crystal & space group & method & ionization energy [eV] \\
\hline
Na2BaO2 (0001) & P-3m1, no. 164 & ML-r2SCAN+rVV10 & 2.8 \\